Machine-learning estimates for materials that may not exist (not simulated directly):

In0.0625Al0.625Ga0.3125P/ZnxCd1−xTe (x = 0.5625) interface grown on GaP(001) | ML-HSE06+SOC | predicted bandgap of Zn0.5625Cd0.4375Te 0.77 eV
AlAs1−xSbx (x = 0.3125)/In0.1875Al0.8125As0.5625Sb0.4375 interface grown on InP(001) | ML-HSE06+SOC | predicted bandgap of In0.1875Al0.8125As0.5625Sb0.4375 1.53 eV
InxGa1−xAs (x = 0.375)/InxAl1−xAs (x = 0.1875) interface grown on Si(001) | ML-HSE06+SOC | predicted bandgap of In0.1875Al0.8125As 1.35 eV
AlxGa1−xN (x = 0.6875)/InxAl1−xN (x = 0.1875) interface grown on ZnO(0001) | ML-HSE06+SOC | predicted bandgap of In0.1875Al0.8125N 3.80 eV
InAs/Cd0.4375Mg0.5625S0.625Se0.375 interface grown on In0.25Al0.75As(001) | ML-HSE06+SOC | predicted bandgap of Cd0.4375Mg0.5625S0.625Se0.375 2.82 eV
GaP/InxAl1−xP (x = 0.1875) interface grown on GaAs(001) | ML-HSE06+SOC | predicted bandgap of In0.1875Al0.8125P 2.01 eV
In0.125Al0.875As0.5P0.5/InP on GaAs(110) | ML-HSE06+SOC | predicted bandgap of InP 1.39 eV
AlAs/HgxCd1−xS (x = 0.0625) interface grown on GaAs(001) | ML-HSE06+SOC | predicted bandgap of Hg0.0625Cd0.9375S 1.88 eV
ZnxCd1−xS (x = 0.6875)/Ge interface grown on GaAs(001) | ML-HSE06+SOC | predicted bandgap of Ge 0.74 eV
Ge1−xSnx (x = 0.0625)/Si1−xGex (x = 0.96875) interface grown on Ge(001) | ML-HSE06+SOC | predicted bandgap of Si0.03125Ge0.96875 0.74 eV
Al0.875Ga0.125As0.0625P0.9375/Al0.875Ga0.125As0.625Sb0.375 interface grown on Al0.5625Ga0.4375P(001) | ML-HSE06+SOC | predicted bandgap of Al0.875Ga0.125As0.625Sb0.375 0.84 eV
InAs1−xPx (x = 0.625)/In0.4375Al0.5625As0.8125Sb0.1875 interface grown on InP(001) | ML-HSE06+SOC | predicted bandgap of In0.4375Al0.5625As0.8125Sb0.1875 1.28 eV
Al0.75Ga0.25As/GaAs on Ge(110) | ML-HSE06+SOC | predicted bandgap of GaAs 1.30 eV
HgxCd1−xTe (x = 0.125)/HgxCd1−xTe (x = 0.6875) interface grown on CdSe0.25Te0.75(110) | ML-HSE06+SOC | predicted bandgap of Hg0.6875Cd0.3125Te 0.163 eV
InxGa1−xAs (x = 0.375)/Hg0.5625Zn0.4375S0.9375Te0.0625 interface grown on GaAs(001) | ML-HSE06+SOC | predicted bandgap of Hg0.5625Zn0.4375S0.9375Te0.0625 1.21 eV
ZnS1−xSex (x = 0.875)/GaAs0.5625P0.3125Sb0.125 interface grown on GaP(001) | ML-HSE06+SOC | predicted bandgap of GaAs0.5625P0.3125Sb0.125 1.30 eV
In0.75Al0.25As0.75Sb0.25/In0.8125Al0.1875As0.5Sb0.5 interface grown on GaAs(001) | ML-HSE06+SOC | predicted bandgap of In0.8125Al0.1875As0.5Sb0.5 0.401 eV
AlxGa1−xAs (x = 0.125)/AlAs interface grown on GaAs(110) | ML-HSE06+SOC | predicted bandgap of AlAs 1.96 eV
In0.375Ga0.625As0.3125Sb0.6875/InxAl1−xAs (x = 0.4375) interface grown on InAs0.8125Sb0.1875(001) | ML-HSE06+SOC | predicted bandgap of In0.4375Al0.5625As 0.82 eV
ZnxCd1−xTe (x = 0.1875)/MgTe interface grown on MgS0.3125Te0.6875(001) | ML-HSE06+SOC | predicted bandgap of MgTe 2.88 eV
Ge/ZnSe1−xTex (x = 0.625) interface grown on GaAs0.875P0.125(001) | ML-HSE06+SOC | predicted bandgap of ZnSe0.375Te0.625 1.66 eV
AlxGa1−xSb (x = 0.4375)/InP interface grown on GaSb(001) | ML-HSE06+SOC | predicted bandgap of InP 0.88 eV
In0.6875Al0.3125As0.375Sb0.625/In0.5625Ga0.4375As0.5Sb0.5 interface grown on GaSb(001) | ML-HSE06+SOC | predicted bandgap of In0.5625Ga0.4375As0.5Sb0.5 0.247 eV
Zn0.1875Mg0.8125Se0.625Te0.375/InxAl1−xP (x = 0.25) interface grown on GaAs0.375Sb0.625(001) | ML-HSE06+SOC | predicted bandgap of In0.25Al0.75P 1.60 eV